Machine-learning estimates, not calculations

According to ML-r2SCAN+rVV10, Hf₅Ge₃(101̄0) with a Hf(101̄1) overlayer has a work of separation of 3.87 J/m².
At the ML-r2SCAN+rVV10 level, Cr₂AlC(0001) with a Th(110) overlayer shows a work of separation of 3.12 J/m².
According to ML-r2SCAN+rVV10, a film of Co(0001) on MoB₂(011̄2) (remark: this method has passed no lab check, and failed one on pairs that react) has a work of separation of 3.74 J/m².
At the ML-r2SCAN+rVV10 level, cubic HfO₂(110) with a CaHCl(001) overlayer shows a work of separation of 0.37 J/m².
According to ML-r2SCAN+rVV10, t-HfO₂(001) with a Ta₂Ni(110) overlayer (remark: this method failed a lab check: work of separation) has a work of separation of 2.97 J/m².
According to ML-r2SCAN+rVV10, Pm-3m FeNi3(100) on I4/mcm Ta5Ge3(110) has a work of separation of 5.03 J/m².
According to ML-r2SCAN+rVV10, La(001) on ZrO2(001) (baddeleyite structure) (remark: this method failed a lab check: a work of adhesion's change between two substrates) has a work of separation of 1.94 J/m².
At the ML-r2SCAN+rVV10 level, NiAl(110) with a MgAg(110) overlayer shows a work of separation of 2.45 J/m².
At the ML-r2SCAN+rVV10 level, K₂O(111) with a Na₂S(111) overlayer shows a work of separation of 0.71 J/m².
According to ML-r2SCAN+rVV10, InSe(0001) (P6₃/mmc) with a Ta₃AlC₂(0001) overlayer (remark: this method failed a lab check: work of separation) has a work of separation of 1.8 J/m².
At the ML-r2SCAN+rVV10 level, CaAl₄O₇(110) with a Hf₅Te₄(110) overlayer (remark: this method failed a lab check: work of separation) shows a work of separation of 1.33 J/m².
At the ML-r2SCAN+rVV10 level, Cmcm Nb2B3(010) on I4/mcm Mo5Si3(101) shows a work of separation of 4.32 J/m².
According to ML-r2SCAN+rVV10, RbDyO₂(0001) with a TaRu(110) overlayer (remark: this method failed a lab check: work of separation) has a work of separation of 0.38 J/m².
According to ML-r2SCAN+rVV10, P63/mmc TiSe(10-10) on Pnma SnSe(100) (remark: this method failed a lab check: work of separation) has a work of separation of 0.29 J/m².
At the ML-r2SCAN+rVV10 level, Fd-3m YRh2(110) on F-43m SiC(110) (remark: this method failed a lab check: work of separation) shows a work of separation of 3.87 J/m².
According to ML-r2SCAN+rVV10, YCu₅(101̄0) with a LaPd₃(111) overlayer has a work of separation of 2.61 J/m².